# Surrogate-model predictions for possibly hypothetical materials (not calculations)

We ran ML-HSE06 on the O_F defect in BaNiCO3F2 [C2/c] (remark: further charges may be stable) and found that its (1+/0) CTL above the VBM is 0.56 eV.